Estimated by a model fitted to DFT

Within estimated HSE06, I on the O site paired with a vacancy on the Hf sublattice (I_O–V_Hf) in monoclinic HfO₂ (P2₁/c, monoclinic) is found to have a pair binding energy (energy released on pairing) for neutral pair from neutral constituents of 8.47 eV.